About these data: all values are estimated by a machine-learned model of the named method and are neither calculated nor measured. Some random noise has been added.

Result for the Ni_Ca substitutional defect in the first coordination shell of Te on the F sublattice in fluorite CaF2, ML-predicted HSE06 level, pairing energy (isolated neutral defects minus neutral pair, positive if bound): 7.20 eV.
For a system consisting of the Ag_i defect placed at the amorphous Ta0.7Ga0.3O2.2-on-Si(001) interface (remark: an idealized interface; a learned potential made the glass), the ML-predicted r2SCAN best-site segregation energy is -0.7 eV.
Within ML-predicted HSE06, the capture energy (drop in energy on adding one neutral interstitial to the neutral cluster) for the S3V complex in Si (Fd-3m) with an extra W atom between lattice sites attached comes to about 1.5 eV.
ML-predicted r2SCAN puts the relaxed work of adhesion for the Pt(001)/GaPO4(01-12) (berlinite structure) interface after the addition of 1.3e15 H atoms per square centimetre (remark: not checked against measurements) at 0.4 J/m2.
[ML-predicted HSE06] The pairing energy (isolated neutral defects minus neutral pair, positive if bound) for the Cu interstitial next to a single H atom replacing As in GaAs is about 2.1 eV.
Property: binding energy (cost of moving the two defects far apart, all species neutral); system: a single Mo interstitial adjacent to As on the C sublattice in SiC (F-43m); ML-predicted HSE06 value: about 0.6 eV.
For reference, the ML-predicted HSE06 incremental binding energy (separate cluster and interstitial minus the combined complex, all neutral) for the complex formed when the Pd_i defect joins a vacant site bordered by four S in substitutional positions in silicon is about 1.25 eV.
We report the ML-predicted r2SCAN interfacial segregation energy for an interstitial vanadium atom at the interface of Si(110) with an overlayer of Pb (fcc) (remark: an idealized interface) as about -1.1 eV.
